Surrogate-model predictions

KLaO2(0001) [R-3m] with a palladium silicide (0001) [P-62m] overlayer was studied in surrogate r2SCAN+rVV10 (remark: this method failed a lab check: work of separation), where its interface separation energy equals 0.53 J m-2.
Within surrogate r2SCAN+rVV10, Pd7Se2(10-1) [P21/c] with an iridium(100) [Fm-3m] overlayer is found to have an interface separation energy of 3.94 J m-2.
Within surrogate r2SCAN+rVV10, P6/mmm TaB2(10-12) on Fm-3m PbSe(111) (remark: this method failed a lab check: work of separation) is found to have an interface separation energy of 1.89 J m-2.
Within surrogate r2SCAN+rVV10, Zn2PN3(100) [Cmc21] with a calcium fluoride (110) [Fm-3m] overlayer is found to have an interface separation energy of 0.84 J m-2.
Within surrogate r2SCAN+rVV10, C2/m NbSb2(20-1) on Pnma PbCl2(001) (remark: this method failed a lab check: work of separation) is found to have an interface separation energy of 0.42 J m-2.
Within surrogate r2SCAN+rVV10, P63/mmc Ti(0001) on Pnma Ir2Si(001) is found to have an interface separation energy of 5.72 J m-2.
Li(110) on Si-ended CoSi(111) (FeSi structure) was studied in surrogate r2SCAN+rVV10 (remark: this method has passed no lab check, and failed one on pairs that react), where its work of interfacial separation per unit area equals 2.6 J m-2.
nickel antimonide (10-10) [P63/mmc] with a Ta3B2(100) [P4/mbm] overlayer was studied in surrogate r2SCAN+rVV10, where its interface separation energy equals 3.05 J m-2.
Within surrogate r2SCAN+rVV10, InGaO3(11-20) [P63/mmc] with a CoGa(110) [Pm-3m] overlayer (remark: this method failed a lab check: work of separation) is found to have an interface separation energy of 1.57 J m-2.
Within surrogate r2SCAN+rVV10, AuSn(10-11) [P63/mmc] with a molybdenum digermanide (101) [Pnma] overlayer is found to have an interface separation energy of 1.89 J m-2.
Pm-3m LiTl(100) on Pa-3 PtP2(110) was studied in surrogate r2SCAN+rVV10 (remark: this method failed a lab check: work of separation), where its interface separation energy equals 1.91 J m-2.
P-3m1 Sc2C(0001) on Pnma K2SO4(100) was studied in surrogate r2SCAN+rVV10 (remark: this method failed a lab check: work of separation), where its interface separation energy equals 0.47 J m-2.
RuAl(110) on RuSi(110) (caesium chloride structure) was studied in surrogate r2SCAN+rVV10 (remark: this method has passed no lab check, and failed one on pairs that react), where its work of interfacial separation per unit area equals 4.42 J m-2.
zinc diphosphide (001) [P43212] with a pentaniobium trisilicide (100) [I4/mcm] overlayer was studied in surrogate r2SCAN+rVV10 (remark: this method failed a lab check: work of separation), where its interface separation energy equals 2.32 J m-2.
Pm-3m SmRh(100) on I4/mmm Sr2TiO4(001) was studied in surrogate r2SCAN+rVV10 (remark: this method failed a lab check: work of separation), where its interface separation energy equals 1.67 J m-2.
lanthanum oxychloride (001) [P4/nmm] with a tantalum nitride (11-20) [P-6m2] overlayer was studied in surrogate r2SCAN+rVV10 (remark: this method failed a lab check: work of separation), where its interface separation energy equals 0.71 J m-2.
Within surrogate r2SCAN+rVV10, P63/mmc MnBi(10-10) on Pmmn CuTe(001) is found to have an interface separation energy of 0.26 J m-2.
Within surrogate r2SCAN+rVV10, the titanium(0001)/TiAl-ended Ti3AlN(001) interface (remark: this method has passed no lab check, and failed one on pairs that react) is found to have a work of interfacial separation per unit area of 3.59 J m-2.
Ccce AuSn4(010) on P4/mmm TiAl(001) was studied in surrogate r2SCAN+rVV10, where its interface separation energy equals 3.57 J m-2.
Within surrogate r2SCAN+rVV10, scandium niobate (010) [P2/c] with a magnesium(10-10) [P63/mmc] overlayer (remark: this method failed a lab check: work of separation) is found to have an interface separation energy of 1.05 J m-2.
Within surrogate r2SCAN+rVV10, V3Sb(100) [Pm-3n] with a Ta2Se(001) [P4/nmm] overlayer is found to have an interface separation energy of 1.72 J m-2.
R-3m Bi2Te2Se(0001) on P-62m CaAgAs(0001) was studied in surrogate r2SCAN+rVV10, where its interface separation energy equals 0.57 J m-2.
P-3m1 Sb2Te(0001) on P-3m1 MgI2(01-11) was studied in surrogate r2SCAN+rVV10 (remark: this method failed a lab check: work of separation), where its interface separation energy equals 0.24 J m-2.
strontium molybdate (001) [I41/a] with a ScRh3(100) [Pm-3m] overlayer was studied in surrogate r2SCAN+rVV10 (remark: this method failed a lab check: work of separation), where its interface separation energy equals 1.54 J m-2.